A machine-learned model estimated all of the following values to approximate the stated functional; they are not calculations or measurements. Some random noise has been added.

As for a layer of Co (0001) on a substrate of TiN (110) (rock salt type) with 3.2 boron atoms per square nanometre sandwiched between them (remark: this method has passed no lab check, and failed one on pairs that react), the relaxed separation work (lower of the values for leaving the impurity on the film or on the substrate) with ML-estimated r2SCAN+rVV10 comes out at 3.48 J/m^2.
For the interface between Ir (111) and LaPO4 (001) (monazite type) containing sulfur at an areal density of 4.4 nm^-2 (remark: this method failed a lab check: a work of adhesion's change between two substrates), the ML-estimated r2SCAN+rVV10 relaxed work of separation is 0.3 J/m^2.
As for Cu (111) on TeO2 (101) (paratellurite type) with manganese impurities at 1.0e15 cm⁻² where the two meet (remark: not checked against measurements), the film-substrate work of separation (including relaxation, with the impurity remaining on the surface where it is more stable) with ML-estimated r2SCAN comes out at 1.5 J/m^2.
With the ML-estimated r2SCAN+rVV10 functional, the work of separation (relaxed separated slabs minus the joined interface, per unit area, with the impurity on its preferred side) for Ta (110) on BaO (110) (rock salt type) with 5.2e14 oxygen atoms per square centimetre between them (remark: this method failed a lab check: a work of adhesion's change between two substrates) works out to 1.4 J/m^2.
ML-estimated r2SCAN predicts the dopant segregation energy (positive if the dopant prefers the semiconductor interior to every interface site) for an interface between Ru and Si (111) containing an extra molybdenum atom between lattice sites (remark: an idealized interface) to be about -2.1 eV.
In this work, the relaxed separation work (lower of the values for leaving the impurity on the film or on the substrate) for Mo (110) bonded to La2SiO5 (100) (X1 oxyorthosilicate type) with boron at a coverage of 0.53 ML in between (remark: not checked against measurements) at the ML-estimated r2SCAN level is about 0.88 J/m^2.
Modelling an interstitial Na atom neighboring S incorporated on the N sublattice in GaN with ML-estimated HSE06, one finds that the E_bind (neutral pair from neutral constituents, energy released on pairing) is about 1.0 eV.
Our ML-estimated r2SCAN estimate of the relaxed adhesion energy (work per area to split the interface, minimized over which surface keeps the impurity) for Ni (001) on SiC (110) (zinc blende structure) with fluorine at an areal density of 6.5 nm^-2 trapped beneath the film (remark: not checked against measurements) is 1.4 J/m^2.
With exchange and correlation described by ML-estimated r2SCAN+rVV10, the relaxed work of separation (cost per unit area of detaching the film, with the impurity on the more favourable face) for CuAu (101) deposited over 6.5e14 atoms/cm² of manganese on SiC (11-20) (4H structure) (remark: this method failed its lab check) is 2.72 J/m^2.
Going by ML-estimated HSE06, the binding energy (positive if they attract) (between neutral defects) for Mn on Ge's site next to interstitial Mo in diamond-cubic Ge (Fd-3m) should be 2.7 eV.
The ML-estimated r2SCAN value of the relaxed separation work (lower of the values for leaving the impurity on the film or on the substrate) for an overlayer of Be (0001) on B-ended TaB2 (0001) (aluminium diboride type) with 5.2 atoms of sulfur per square nanometre at the buried interface (remark: not checked against measurements) is 0.21 J/m^2.
Next is the N_Ge–Hᵢ center in zinc-blende Si₀.₅Ge₀.₅ (F-43m, cubic, alloy in an ordered configuration), where ML-estimated HSE06 puts the binding energy of the complex (isolated defects minus complex) for neutral defects at 2.63 eV.
